Output of a DFT surrogate for real and hypothetical materials

crystal & theory & remark & hole barrier from the first layer into the second [eV] \\
\hline
MgS0.1875Se0.8125/Zn0.4375Cd0.5625S0.5Te0.5 on ZnS0.3125Te0.6875(001) & ML-HSE06 + SOC & this method failed a lab check & -1.45 \\
ZnSTe (Te fraction 0.4375)/InGaAs (In fraction 0.1875) heterojunction, (001) orientation, at the in-plane lattice constant of Si$_{0.03125}$Ge$_{0.84375}$Sn$_{0.125}$ & ML-HSE06 + SOC & this method failed a lab check & -0.49 \\
InAsP (P fraction 0.3125)/InAlAs (In fraction 0.3125) heterojunction, (001) orientation, at the in-plane lattice constant of In$_{0.125}$Al$_{0.875}$As & ML-HSE06 + SOC & this method failed a lab check & 0.41 \\
Si/SiGe (Ge fraction 0.03125) heterojunction, (001) orientation, at the in-plane lattice constant of Si$_{0.71875}$Ge$_{0.28125}$ & ML-HSE06 + SOC & this method failed a lab check & -0.02 \\